Learned estimates of DFT results for real and hypothetical materials (not simulated directly):

ML-HSE06+SOC gives In0.25Al0.375Ga0.375As/In0.25Al0.75As0.6875Sb0.3125 on In0.5Ga0.5As(001) (remark: this method failed a lab check) an Ec(In0.25Al0.75As0.6875Sb0.3125) - Ec(In0.25Al0.375Ga0.375As) of 0.48 eV.
ML-HSE06+SOC predicts that the Al0.6875Ga0.3125As0.5625Sb0.4375/indium phosphide interface, (001) orientation, at the in-plane lattice constant of InP (remark: this method failed a lab check) has an Ec(InP) - Ec(Al0.6875Ga0.3125As0.5625Sb0.4375) of -0.70 eV.
ML-HSE06+SOC gives the InGaP (In content 50%)/InAlP (In content 68.75%) interface, (001) orientation, at the in-plane lattice constant of AlSb (remark: this method failed a lab check) an Ec(In0.6875Al0.3125P) - Ec(In0.5Ga0.5P) of 0.33 eV.
ML-HSE06+SOC predicts that the InGaAs (In content 68.75%)/In0.25Al0.75As0.75Sb0.25 interface, (001) orientation, at the in-plane lattice constant of InP (remark: this method failed a lab check) has an Ec(In0.25Al0.75As0.75Sb0.25) - Ec(In0.6875Ga0.3125As) of 1.02 eV.
ML-HSE06+SOC gives InAs0.375P0.625/MgSe0.3125Te0.6875 on Zn0.5Cd0.5Te(001) (remark: this method failed a lab check) an Ec(MgSe0.3125Te0.6875) - Ec(InAs0.375P0.625) of 1.46 eV.
ML-HSE06+SOC gives the InAlP (In content 93.75%)/Zn0.4375Cd0.3125Mg0.25Se0.5625Te0.4375 interface, (110) orientation, at the in-plane lattice constant of InP (remark: this method failed a lab check) an Ec(Zn0.4375Cd0.3125Mg0.25Se0.5625Te0.4375) - Ec(In0.9375Al0.0625P) of 0.36 eV.
ML-HSE06+SOC predicts that ZnSe0.6875Te0.3125/In0.0625Al0.9375As0.25P0.75 on GaAs(001) (remark: this method failed a lab check) has an Ec(In0.0625Al0.9375As0.25P0.75) - Ec(ZnSe0.6875Te0.3125) of -0.27 eV.
ML-HSE06+SOC gives GaAs0.1875Sb0.8125/Cd0.5Mg0.5S0.3125Se0.3125Te0.375 on AlAs(001) (remark: this method failed a lab check) an Ec(Cd0.5Mg0.5S0.3125Se0.3125Te0.375) - Ec(GaAs0.1875Sb0.8125) of -0.24 eV.
ML-HSE06+SOC gives the Al0.75Ga0.25As0.8125P0.1875/Al0.125Ga0.875As0.875P0.125 interface, (001) orientation, at the in-plane lattice constant of AlAs0.875P0.125 (remark: this method failed a lab check) an Ec(Al0.125Ga0.875As0.875P0.125) - Ec(Al0.75Ga0.25As0.8125P0.1875) of 0.02 eV.
ML-HSE06+SOC gives the AlAsSb (Sb content 93.75%)/In0.25Al0.3125Ga0.4375Sb interface, (001) orientation, at the in-plane lattice constant of InAs0.625P0.375 (remark: this method failed a lab check) an Ec(In0.25Al0.3125Ga0.4375Sb) - Ec(AlAs0.0625Sb0.9375) of -0.07 eV.
ML-HSE06+SOC predicts that the CdMgS (Cd content 87.5%)/magnesium sulfide interface, (001) orientation, at the in-plane lattice constant of InAs (remark: this method failed a lab check) has an Ec(MgS) - Ec(Cd0.875Mg0.125S) of 1.23 eV.
ML-HSE06+SOC predicts that the InAlN (In content 31.25%)/In0.25Al0.125Ga0.625N interface, (0001) orientation, at the in-plane lattice constant of GaN (remark: this method failed a lab check) has an Ec(In0.25Al0.125Ga0.625N) - Ec(In0.3125Al0.6875N) of -0.32 eV.
ML-HSE06+SOC predicts that the ZnCdSe (Zn content 68.75%)/In0.9375Ga0.0625As0.3125P0.6875 interface, (001) orientation, at the in-plane lattice constant of In0.25Ga0.75As (remark: this method failed a lab check) has an Ec(In0.9375Ga0.0625As0.3125P0.6875) - Ec(Zn0.6875Cd0.3125Se) of -0.20 eV.
ML-HSE06+SOC gives the In0.4375Ga0.5625As0.0625P0.9375/InAlAs (In content 43.75%) interface, (001) orientation, at the in-plane lattice constant of In0.1875Al0.8125As (remark: this method failed a lab check) an Ec(In0.4375Al0.5625As) - Ec(In0.4375Ga0.5625As0.0625P0.9375) of 0.09 eV.
ML-HSE06+SOC predicts that GaAs/InAs0.5625P0.4375 on GaAs(001) (remark: this method failed a lab check) has an Ec(InAs0.5625P0.4375) - Ec(GaAs) of -0.38 eV.
ML-HSE06+SOC predicts that ZnS0.1875Se0.8125/Al0.375Ga0.625As0.5Sb0.5 on GaAs(001) (remark: this method failed a lab check) has an Ec(Al0.375Ga0.625As0.5Sb0.5) - Ec(ZnS0.1875Se0.8125) of 0.25 eV.